Neural-network predictions for known or invented materials (not simulated directly):

## Ni3CuC [Pm-3m], (221) surface
an ML model of the study of adsorption in HSE06+D4 (starting from r2SCAN's structures) results
H* adsorption energy ΔE_ads (hybrid DFT, HSE06+D4): -0.92 eV